# Approximate values from a learned model for possibly hypothetical materials (not calculations)

Formula	Space group	Method	E<sub>f</sub> [eV atom⁻¹]
MgZnHfO<sub>4</sub>	Pnma, orthorhombic	ML-DFT (r2SCAN)	-2.9